Surrogate-model predictions for known or invented materials:

We ran ML-r²SCAN on Ti4VS8 [C2/m] and found that its free-carrier plasma frequency is 1.76 eV.
We ran ML-r²SCAN on Sc2Pd3Ge5 [Ibam] and found that its free-carrier plasma frequency is 3.07 eV.